## ScGaTeO6 (space group P-31c), Te vacancy, in the growth that favours it most
ML-r²SCAN with HSE06 band edges results
remark: further charges may be stable
defect formation energy at mid-gap: 8.47 eV

## Ge4SiTe6 (space group Cc), interstitial Ag
an ML model of the study of a defect (r²SCAN+rVV10, against HSE06's band edges) results
remark: further charges may be stable
defect formation energy (DFE) with E$_{F}$ at the center of the band gap, under defect-favoring growth conditions: 0.67 eV

## Ba$_{4}$Te$_{3}$S (space group P-43m, No. 215), antisite tellurium on the sulfur sublattice, optimal growth conditions for forming the defect
ML-r²SCAN with HSE06 band edges results
remark: further charges may be stable
defect formation energy at mid-gap: 0.01 eV

## Hg2Cd2ZnSe5 (space group I-4m2), interstitial Ge
an ML model of the study of a defect (r²SCAN, against HSE06's band edges) results
remark: further charges may be stable
defect formation energy (DFE) with E$_{F}$ at the center of the band gap, under defect-favoring growth conditions: 1.04 eV

## stillwellite-type BaBPO$_{5}$, manganese replacing boron, optimal growth conditions for forming the defect
ML-r²SCAN with HSE06 band edges results
remark: further charges may be stable
defect formation energy at mid-gap: 0.32 eV

## SrCu2GeS4 (space group P3221), Mg on Cu's site, in the growth that favours it most
ML-r²SCAN with HSE06 band edges results
remark: further charges may be stable
defect formation energy at mid-gap: 1.07 eV

## Ba$_{3}$Al$_{2}$As$_{4}$ (space group C2/c, No. 15), antisite barium on the aluminum sublattice, optimal growth conditions for forming the defect
ML-r²SCAN with HSE06 band edges results
remark: further charges may be stable
defect formation energy at mid-gap: 2.05 eV

## Mg3CdSe4 (space group P-43m), As on Se's site
an ML model of the study of a defect (r²SCAN, against HSE06's band edges, with one trapped carrier's self-interaction removed) results
remark: further charges may be stable
defect formation energy (DFE) with E$_{F}$ at the center of the band gap, under defect-favoring growth conditions: 1.54 eV

## Be$_{7}$HgTe$_{4}$Se$_{4}$ (space group P2$_{1}$/c, No. 14), beryllium monovacancy, optimal growth conditions for forming the defect
ML-r²SCAN+rVV10 with HSE06 band edges results
remark: further charges may be stable
defect formation energy at mid-gap: 0.20 eV

## La$_{2}$ZnZrO$_{6}$ (space group P2$_{1}$/c, No. 14), hydrogen in an interstitial position, optimal growth conditions for forming the defect
ML-r²SCAN with HSE06 band edges results
remark: further charges may be stable
defect formation energy at mid-gap: 1.27 eV

## Sr$_{2}$Zn$_{2}$O$_{2}$SeS (space group P3m1, No. 156), thulium replacing strontium, optimal growth conditions for forming the defect
ML-r²SCAN with HSE06 band edges results
remark: further charges may be stable
defect formation energy at mid-gap: 0.51 eV

## Ga$_{2}$AsP (space group R3m, No. 160), germanium replacing arsenic, optimal growth conditions for forming the defect
ML-r²SCAN with HSE06 band edges results
remark: further charges may be stable
defect formation energy at mid-gap: 0.08 eV